Output of a DFT surrogate for known or invented materials (not first-principles results):

hexagonal Ti (0001) contact to cubic CsH (110), coincidence cell 2; ML-r²SCAN+rVV10 with HSE06 band edges (remark: this method failed a lab check); electron barrier height 0.30 eV